Learned estimates of DFT results

Crystal & Space group & Functional & Estimated band gap [eV] \\
\hline
rhombohedral Mg$_{8}$Cd$_{4}$Sb$_{7}$P & R$\bar{3}$ & ML-r²SCAN+rVV10 & 0.81 \\
tetragonal CaCuSi$_{2}$ & P4mm & ML-r²SCAN & 0.00 \\